Estimated by a model fitted to DFT

surrogate hybrid DFT (HSE06) predicts that the copper-sulfur pair (Cu_Sn–S_O) in rutile stannic oxide has a binding energy Eb (energy released on pairing) for Cu_Sn^1- + S_O^2+ → (Cu_Sn-S_O)^1+ of 3.77 eV.
ML-predicted hybrid DFT (HSE06) predicts that the copper-fluorine pair (Cu_i–F_i) in diamond-cubic germanium has a binding energy Eb (energy released on pairing) for neutral defects of 1.21 eV.
estimated hybrid DFT (HSE06) gives interstitial O next to interstitial vanadium (V, which isn't a vacancy) in hexagonal La2O3 (P-3m1) (remark: shallow levels aren't counted) a trap level Et − Ev (0/1−) of 3.65 eV.
ML-estimated hybrid DFT (HSE06) predicts that the palladium-platinum pair (Pd_Si–Pt_Si) in diamond cubic elemental silicon has a binding energy Eb (energy released on pairing) for EF at the VBM of 0.7 eV.
ML-estimated hybrid DFT (HSE06) gives the yttrium-fluorine pair (Y_Ga–F_i) in 3C-gallium(III) phosphide (remark: shallow levels aren't counted) a trap depth Ec − Et (1+/1−) of 1.87 eV.
estimated hybrid DFT (HSE06) predicts that the tungsten-tungsten pair (W_Hf–W_Hf) in monoclinic hafnium dioxide (P21/c) (remark: shallow levels aren't counted) has a trap level Et − Ev (1−/2−) of 5.05 eV.
estimated hybrid DFT (HSE06) predicts that Ga on Zn's site next to Ge on Zn's site in wurtzite ZnO (P63mc) has a binding energy Eb (energy released on pairing) for Ga_Zn^1+ + Ge_Zn^0 → (Ga_Zn-Ge_Zn)^1+ of -0.02 eV.
ML-estimated hybrid DFT (HSE06) gives As on Si's site next to Ge on Si's site in beta-Si3N4 (P63/m) a binding energy Eb (energy released on pairing) for neutral defects of 0.04 eV.
surrogate hybrid DFT (HSE06) gives Zr migration by the vacancy mechanism in BeO (P63mc) (wurtzite, on Be's site, paired with a vacancy of Be, charge -2) a migration barrier of 2.45 eV.
estimated hybrid DFT (HSE06) predicts that Cd_i diffusion in bixbyite yttrium(III) oxide (net charge 0) has a migration barrier of 0.67 eV.
ML-predicted hybrid DFT (HSE06) gives the tin-zinc pair (Sn_Ge–Zn_Ge) in zincblende SiGe (compositionally ordered alloy) a binding energy Eb (energy released on pairing) for neutral defects of 0.14 eV.
surrogate hybrid DFT (HSE06) predicts that the boron-lithium pair (B_Ti–Li_i) in rutile titania (P42/mnm) has a binding energy Eb (energy released on pairing) for B_Ti^0 + Li_i^1+ → (B_Ti-Li_i)^1+ of 0.52 eV.
surrogate hybrid DFT (HSE06) gives the vacancy-cobalt pair (v_O–Co_i) in rutile germanium oxide (P42/mnm) a binding energy Eb (energy released on pairing) for neutral defects of 1.17 eV.
ML-hybrid DFT (HSE06) gives the germanium-chlorine pair (Ge_C–Cl_i) in cubic diamond (carbon) a binding energy Eb (energy released on pairing) for Ge_C^0 + Cl_i^0 → (Ge_C-Cl_i)^0 of 0.13 eV.
ML-estimated hybrid DFT (HSE06) gives Mg on Si's site next to Pt on C's site in 4H-SiC (P63mc) (remark: shallow levels aren't counted) a trap level Et − Ev (0/1−) of 1.88 eV.
surrogate DFT (r2SCAN) predicts that Zr migration by the interstitial mechanism in BAs (F-43m) (zinc-blende, charge 0) has a migration barrier of 2.67 eV.